## Ta0.47Zr0.27In0.26O2.105 glass
ML-r2SCAN+rVV10 results
remark: a learned potential made the glass
formation energy: -2.97 eV/atom

## Zr0.56Cu0.3Hf0.14 glass
ML-r²SCAN results
remark: a learned potential made the glass
formation energy: 0.01 eV/atom